# Values estimated by a neural network for real and hypothetical materials (not simulated directly)

Na7Mg8Pb3Se9S2 [P-1, #2] by ML-r2SCAN => electron effective mass m* 0.43 m_0
B2H8AgClN2O4 [P21/c, #14] by ML-r2SCAN+rVV10 => electron effective mass m* 0.65 m_0
GaNpO2(TeO3)2 [P-1, #2] by ML-r2SCAN+rVV10 => electron effective mass m* 14.3 m_0
Pb7H7N3O2 [Pc] by ML-r2SCAN+rVV10 => electron effective mass m* 0.47 m_0
C18H15Cl2NO3 [P-1] by ML-r2SCAN+rVV10 => electron effective mass m* 8.7 m_0
MnSn2F6 [P-3m1, #164] by ML-r2SCAN+U+rVV10 => electron effective mass m* 0.66 m_0
C8H8Br2Sb4O2Re [C2/c, #15] by ML-r2SCAN+rVV10 => electron effective mass m* 3.5 m_0
Pr4B4O11F2 [C2/c, #15] by ML-r2SCAN => electron effective mass m* 3.5 m_0
Rb3Cd4Hg2P3Pd3Se18 [I4/mcm, #140] by ML-r2SCAN+rVV10 => electron effective mass m* 0.68 m_0
BaTaSbS6 [P312, #149] by ML-r2SCAN+rVV10 => electron effective mass m* 0.53 m_0
C3H13I2N3OPt [P-1] by ML-r2SCAN+rVV10 => electron effective mass m* 1.67 m_0
Sr2P2S6·10H2O [P-1, #2] by ML-r2SCAN+rVV10 => electron effective mass m* 0.86 m_0